About these data: all values are estimated by a machine-learned model of the named method and are neither calculated nor measured. Some random noise has been added.

For nickel at an interstitial site next to a zirconium-for-silicon substitution in zinc-blende SiC, surrogate HSE06 hybrid DFT gives the E_bind (isolated defects minus complex) for neutral defects as 0.51 eV.
With exchange and correlation described by surrogate HSE06 hybrid DFT, the complex binding energy (neutral pair from neutral constituents, > 0 is attractive) for the H-Te pair (H_i–Te_F) in fluorite CaF2 is 4.6 eV.
Question: For a complex of nitrogen on the oxygen site and a nickel interstitial defect in rutile SnO2 (P42/mnm, No. 136), what is the pair binding energy (> 0 is attractive) for neutral defects in surrogate HSE06 hybrid DFT? Answer: about 3.2 eV.
If you need the E_bind (neutral defects, positive if bound) for a chlorine–niobium defect pair (Cl(C)–Nb(i)) in 4H-SiC, surrogate HSE06 hybrid DFT gives 1.92 eV.
The binding energy (positive if they attract) (between neutral defects) obtained with surrogate HSE06 hybrid DFT for a gold-for-yttrium substitution next to a nitrogen interstitial defect in C-type Y2O3 is 1.6 eV.
For the association energy (neutral pair from neutral constituents, positive = bound) for H substituting for O adjacent to In substituting for Sc in cubic scandium(III) oxide, the surrogate HSE06 hybrid DFT value is about 0.0 eV.
